Machine-learning estimates, not calculations

## Fm-3m HfC(100) on a P2$_1$/c Pt$_5$Se$_4$(001) substrate
ML-r2SCAN+rVV10 results
work of separation: 1.36 J/m²

## P-6m2 WC(10-10) on a Pnma CuSbS$_2$(001) substrate
ML-r2SCAN+rVV10 results
remark: this method failed a lab check: work of separation
work of separation: 1.19 J/m²

## C2 Ni$_5$Ge$_3$(100) on a P4/nmm SrHCl(001) substrate
ML-r2SCAN+rVV10 results
remark: this method failed a lab check: work of separation
work of separation: 0.51 J/m²

## I4/mcm Mo$_2$B(101) on a R-3m Ti$_5$Al$_2$C$_3$(0001) substrate
ML-r2SCAN+rVV10 results
work of separation: 4.73 J/m²

## P63/mmc PtSn(10-11) on Im-3m Nb(110)
ML-r2SCAN+rVV10 results
work of separation: 3.5 J/m²

## Cmcm CaTi2O4(021) on P63/mmc Hf(0001)
ML-r2SCAN+rVV10 results
work of separation: 3.32 J/m²

## P4/nmm ZrS(001) on P4/mmm BaNb4O6(100)
ML-r2SCAN+rVV10 results
work of separation: 1.68 J/m²

## Pm-3n Nb$_3$Pt(100) on a P4$_2$/nmc HfO$_2$(100) substrate
ML-r2SCAN+rVV10 results
remark: this method failed a lab check: work of separation
work of separation: 2.72 J/m²